Estimates, from a fitted model

For each compound: ML-estimated Debye temperature [kelvin]; ML-estimated thermal conductivity [W/(m K)]; ML-estimated bulk modulus [GPa]; ML-estimated volume per atom [Å³ per atom]; ML-estimated Young modulus [GPa]
intermetallic Zn2InGa2, 220, 68, 59, 18.69, 59
titanium osmium phosphide TiOs4P12 (space group Im-3, #204), 520, 7.4, 190, 14.80, 273
PtSi2, 360, 30.1, 171, 15.51, 188
strontium europium arsenide SrEu2As2, 230, 2.01, 43.8, 31.0, 68
C4CoN4Tl (space group I4_1/a, #88), 190, 2.02, 18.8, 18.65, 21.3
CaOsSi3, 360, 10.3, 115, 17.37, 147
intermetallic YbSnCu4, 280, 26.5, 104, 15.47, 117
intermetallic Nd3In4Pt3 (space group I-43d, #220), 210, 12.0, 93, 22.9, 95
dysprosium nickel arsenide DyNi2As2, 310, 18.1, 113, 15.64, 145
AuCsCu10La4Pt10, 260, 19.3, 126, 17.70, 134
AlHfPRh2, 340, 5.8, 191, 14.82, 236
iron hydride FeH3, 730, 17.3, 107, 5.73, 220
LiPd6Pt7Sn3Yb3, 220, 14.9, 164, 16.88, 137
intermetallic EuAlGa, 270, 9.6, 51, 23.7, 86
ZnVHO4, 430, 1.94, 79, 10.92, 92
iron chloride Fe2Cl, 260, 5.5, 49.7, 16.01, 57
barium silicide Ba3Si, 120, 0.61, 14.6, 46.2, 18.2
LaBSSeO, 210, 1.95, 37.7, 22.3, 42.0
Mg5TmAl2 (space group I4/mmm), 370, 34.4, 53, 21.8, 79
intermetallic Mg3Tl2, 170, 21.2, 40.0, 23.8, 34.4
MoO, 490, 27.9, 228, 11.21, 254
osmium silver oxide OsAg3O4, 210, 1.94, 94, 13.43, 61
lanthanum magnesium silicide La2MgSi2, 340, 3.27, 65, 25.3, 107
intermetallic NaZn, 210, 46.0, 21.1, 23.7, 21.8